Compound & Space group & Case & Theory & Remark & Result \\
\hline
film of rhombohedral Ti2O3(0001) on orthorhombic BaCl2(001) & - & - & ML-r2SCAN+rVV10 with HSE06 band edges & this method failed a lab check & φ_Bn 1.29 eV \\
Ga3Ir gate on HfSiO4, with 7 interfacial O atoms per nm² & - & - & ML-r²SCAN & a learned potential made the glass; this method failed a lab check & EWF 4.77 eV \\
Ni6Ga2C & Fmmm & - & ML-r²SCAN & - & bulk modulus 206 GPa \\
TlIn5S8 & C2/m & - & ML-r²SCAN & - & electron band mass 0.56 mₑ \\
ZrTaSi3S & Cmcm & (171) face & ML-RPBE & - & energy of adsorption of CH3 (GGA-RPBE) 0.39 eV \\
interface between Pt3Sn(111) and B-ended MoB2(0001) (rhombohedral MoB2 type) & - & - & ML-r2SCAN+rVV10 & this method failed a lab check & W_sep 2.89 J/m^2 \\
Cr3SnC & Cmcm & (010) surface & ML-r²SCAN & - & surface energy σ 1.40 J/m^2 \\
Ca2Ga2SnO7 & P21 & - & ML-r²SCAN & - & static ε_r 13.3 \\
Ca2Zn16Al & R3m & - & ML-r²SCAN & - & bulk modulus 79 GPa \\
Rb6BeZn2Si3O12 & Pc & (010) face, from the bulk band edges & ML-HSE & - & ionization potential (IP) 4.90 eV \\
Pd2Si in contact with AlGaN2(0001) & - & - & ML-r2SCAN with HSE06 band edges & this method failed a lab check & φ_Bn 1.95 eV \\
C3H6FN3 & P21/c & - & ML-r2SCAN+rVV10 & - & electron band mass 4.1 mₑ \\